Estimates, from a fitted model

# ML-estimated band gap [eV]; ML-estimated formation enthalpy [eV atom⁻¹]
KH₃Se₂S₆: 2.64 -0.24
CuEu₂Si₂S₆O: 2.03 -1.64
MgGaFeO4: 2.46 -2.33
Cs₀.₉₉Rb₀.₀₁Na₂Sb: 0.78 -0.52
ScAsH₄O₆: 5.53 -1.81
Ba3Sn0.56Bi2.44Se8: 0.75 -1.19
Sr₃In₂P₄O₁₆: 4.35 -2.81
Cs₂Te₀.₂Se₀.₈S₄: 2.17 -0.76
Cs₃Ge₃KO₁₇Sb₆: 3.65 -1.77
BiGaY₄S₉: 1.99 -1.75
Sb₃Pb₄S₈Cl: 1.49 -0.47
Cr₀.₃Al₀.₇Te: 1.48 -0.50
AgRbTe: 1.40 -0.70
Nd₆Ca₄O₁₃: 4.97 -3.54
CrSrBa₂O₆: 1.68 -2.73
AgIn₀.₀₈Ga₀.₉₂SeS: 2.15 -0.56
Na2La2SnS6: 2.51 -1.68
SrCd₀.₀₆Y₂Ni₀.₉₄O₅: 2.50 -3.10
Cu₂GeS₂.₂₉Se₀.₇₁: 1.52 -0.36
ReTeSe: 0.80 -0.33
cubic C₀.₂O₀.₈ (Fd3̄m): 5.29 -0.25
InN₀.₃P₀.₇: 0.82 -0.22
K0.8Rb0.2NdSe2: 2.90 -1.97
Pr₁.₆Yb₀.₄Ir₂O₇: 0.24 -2.24